These calculated values have been blurred a little, so none is exact

Calculations on Au_i diffusion in ZrO2 (P2_1/c) (monoclinic, 3+ charge state) with approximate DFT-r2SCAN yield a migration barrier (within the (1 0 0) plane) of 3.92 eV. With approximate DFT-HSE06, we obtain for Zn on Cu's site next to interstitial H in Cu2O (Pn-3m) (remark: the host may rearrange around H_i(-1)) a binding energy (positive if they attract) (Zn_Cu(0) + H_i(-1) → Zn_Cu–H_i(-1)) of 0.61 eV. Calculations on a Si–Si defect pair (SiB–SiB) in c-BN with approximate DFT-HSE06 yield a binding energy (positive if they attract) (Fermi level at mid-gap) of -0.54 eV. With approximate DFT-HSE06, we obtain for a W–vacancy defect pair (WIn–VIn) in InGaZnO4 (P2/m) (chemically ordered alloy) a binding energy (positive if they attract) (Fermi level at the conduction band's bottom) of 2.35 eV.